Learned estimates of DFT results for materials that may not exist (not calculations)

amorphous SiO2/HfO2 gate stack with BeO_x dipole layer by ML-r2SCAN (remark: a learned potential made the glass; this method failed a lab check; the HfO2 is largely crystalline) => ΔVt 0.054 V
MgSe0.9375Te0.0625/AlAs0.4375Sb0.5625 interface, pseudomorphic on InP(001) by ML-HSE06+SOC (remark: this method failed a lab check) => conduction band offset ΔEc (positive if lower in MgSe0.9375Te0.0625) 0.13 eV
Bi4Se3(0001)/Bi2Se3(0001) by ML-r2SCAN+rVV10 (remark: this method failed a lab check) => work of separation 0.32 J/m^2
TiVRuSn in F-43m by ML-r2SCAN => E_f -0.46 eV/atom
LuSbO4 in P-1, Sb on Lu's site, in the growth that favours it most by ML-r2SCAN with HSE06 band edges (remark: further charges may be stable) => defect formation energy at mid-gap -0.12 eV
KBaInTe2 in R3m, (10-17) surface by ML-r2SCAN => surface formation energy 0.23 J/m^2
CoTaO4 in P21, point defect Cl_O by ML-r2SCAN with HSE06 band edges (remark: further charges may be stable) => (+1/0) thermodynamic transition level above the valence band edge 2.48 eV
Tl3Cu–a-SiO2 interface by ML-r2SCAN (remark: a learned potential made the glass) => work of separation W_sep without relaxation 0.11 J/m^2